Predictions of a model fitted to DFT for known or invented materials

formula  space group  system  functional  median free path of the heat carriers [nm]
MgC2Cl2O7  P21  at 300 K  ML-DFT (r2SCAN)  12.7